Machine-learning estimates, not calculations

ML-r2SCAN+rVV10 gives berlinite-type AlPO4(10−12) covered by NiAl(110) (remark: this method failed a lab check: a work of adhesion's change between two substrates) an interface separation energy of 0.73 J/m².
ML-r2SCAN+rVV10 gives R-3m LiPb(01-12) on C2/m Ga4GeO8(001) (remark: this method failed a lab check: work of separation) a work of separation per unit area of 1.51 J/m².
ML-r2SCAN+rVV10 gives a film of tetragonal NbAs(001) on cubic LuS(100) a work of separation per unit area of 2.56 J/m².
ML-r2SCAN+rVV10 gives P-3m1 SiTe2(01-11) on P-6m2 NbN(10-11) a work of separation per unit area of 2.56 J/m².
ML-r2SCAN+rVV10 predicts that a film of hexagonal Ti(10-10) on orthorhombic Cu2SnTe3(010) has a work of separation per unit area of 2.81 J/m².
ML-r2SCAN+rVV10 gives a film of hexagonal SrPd5(10-10) on rhombohedral B13C2(01-12) a work of separation per unit area of 4.19 J/m².
ML-r2SCAN+rVV10 gives a film of cubic Sc3InN(111) on hexagonal MgB2(0001) a work of separation per unit area of 5.97 J/m².
ML-r2SCAN+rVV10 predicts that P4/mmm TiAl(101) on P63/mmc Dy(10-10) has a work of separation per unit area of 2.55 J/m².